YNb2B6 [P6/mmm] by ML-r²SCAN -> elastic constant (C33) 420 GPa
ZrCo4Ir [F-43m] by ML-r²SCAN -> spin polarisation at Fermi level -53 %
PdZn3F6 [C2/m] by ML-r²SCAN -> mean phonon frequency 237 cm-1
Sr2NiTeO6 [Fm-3m] by ML-HSE06 -> electronic polarisability 14.2 Å³ per formula unit